Rough figures, taken from calculations and perturbed at random.

The approximate dielectric-dependent hybrid + SOC value of the valence band offset E_v(β-Ga2O3) − E_v(β-Al1.25In0.5Ga0.25O3) for the interface of β-Ga2O3 with β-Al1.25In0.5Ga0.25O3 (substrate: β-Ga2O3(001)) (remark: this method failed a lab check: barrier for holes) is about 0.07 eV.
Q: What is the approximate HSE06 + SOC valence band offset E_v(In0.25Ga0.75As0.1875P0.8125) − E_v(In0.625Al0.375P) for the interface of In0.25Ga0.75As0.1875P0.8125 with InAlP (62.5% In) (substrate: GaAs(001))? A: about 0.41 eV.
The entry for the interface of β-Ga2O3 with β-Al0.25In0.5Ga1.25O3 (substrate: β-Al0.25In0.25Ga1.5O3(010)) (remark: this method failed a lab check: barrier for holes) records the approximate dielectric-dependent hybrid + SOC valence band offset E_v(β-Ga2O3) − E_v(β-Al0.25In0.5Ga1.25O3) as -0.19 eV.
For MgS0.125Se0.8125Te0.0625/InP on InP(110), approximate HSE06 + SOC gives the valence band offset E_v(MgS0.125Se0.8125Te0.0625) − E_v(InP) as -1.09 eV.
The approximate dielectric-dependent hybrid + SOC result for the valence band offset E_v(KTaO3) − E_v(KTa0.5Nb0.5O3) of the interface of KTaO3 with KTa0.5Nb0.5O3 (substrate: KTa0.5Nb0.5O3(001)) is -0.2 eV.
Approximate HSE06 + SOC | the interface of AlGaAs (12.5% Al) with AlAs (substrate: GaAs(001)) | valence band offset E_v(Al0.125Ga0.875As) − E_v(AlAs) | about 0.55 eV
